Values estimated by a neural network for possibly hypothetical materials (not simulated directly)

At the ML-r2SCAN level, the (0001) surface of Cu₃NbSeS₃ [R3m] shows a surface energy of 0.5 J/m2.
At the ML-r2SCAN level, the (101̄4) surface of ScInO [R3̄m] shows a surface energy of 0.7 J/m2.
At the ML-r²SCAN+D4 level, the (213̄0) surface of Ti₆O₃N₆ [P6₃/m] shows a surface energy of 1.1 J/m2.
At the ML-r2SCAN level, the (011̄2) surface of Ba₂₄Bi₁₅SbO₆₄ [R3m] shows a surface energy of 0.7 J/m2.
According to ML-r2SCAN, the (001) surface of Zn₃InN₃ [P2/m] has a surface energy of 0.8 J/m2.
According to ML-r2SCAN, the (001) surface of ScTi₈Nb₈La₇O₄₈ [P1] has a surface energy of 1.1 J/m2.
At the ML-r2SCAN level, the (112̄2) surface of Sn₉As₆OS₂ [P31m] shows a surface energy of 0.3 J/m2.
According to ML-r2SCAN, the (111̄) surface of Ca₅C₄S [Cm] has a surface energy of 0.6 J/m2.